compound	symmetry	case	method	remark	result
LiLaLuBiO6	No. 4	-	ML-GW (G₀W₀@r2SCAN)	-	predicted band gap 4.14 eV
BaRh2B2	P4/mmm	(101) surface	ML-r²SCAN	-	work function 3.30 eV
Sr2MgAg4Ge3	No. 115	(1 1 2) facet	ML-r²SCAN	-	work function 3.70 eV
amorphous SiO2/HfO2 with an oxide layer of 75% Rb and 25% Be	-	-	ML-r²SCAN	a learned potential made the glass; this method failed a lab check; the HfO2 is largely crystalline	threshold shift -1.804 V
Fr2O	No. 166	-	ML-r2SCAN+rVV10	-	mean electron mass 0.267 electron masses
fcc Au(110)/cubic InSb(110) interface	-	-	ML-r2SCAN+rVV10	this method failed a lab check	work of separation 1.48 J/m²
Hf2TaRe3	No. 212	Re_Ta + Ta_Re antisite pair, charge: 0	ML-r²SCAN	-	energy to exchange two nearby atoms 1.36 eV
Li3Zn4AgP4S16	No. 128	-	ML-HSE	-	predicted band gap 3.45 eV
Ti3Sb4Te17Se4	Cm	-	ML-r2SCAN and r2SCAN+rVV10	-	static permittivity 61.8
CaNi3RhC	No. 191	-	ML-r²SCAN	-	bulk modulus 161 GPa
Sm3ThN4	No. 71	-	ML-r²SCAN	-	resistivity at 300 K 25.3 μΩ cm
NaOH·H2O	No. 12	-	ML-r2SCAN+rVV10	-	mean electron mass 0.51 electron masses
Ca3Fe2Te5Cl2	No. 8	-	ML-r2SCAN+U+rVV10	-	hole mass 0.85 m_e
fcc Al	-	Mg as a dilute alloying solute	ML-r²SCAN	-	heat of solution from its element 0.29 eV
silicon tantalum titanium oxynitride glass (Ta/(Si+Ta+Ti) = 0.43, Ti/(Si+Ta+Ti) = 0.07, N/(N+O) = 0.35)	-	-	ML-HSE	a learned potential made the glass	predicted gap with tail states 3.18 eV
Ir	No. 225	Sb as a dilute alloying solute	ML-r²SCAN	-	heat of solution from its element 1.31 eV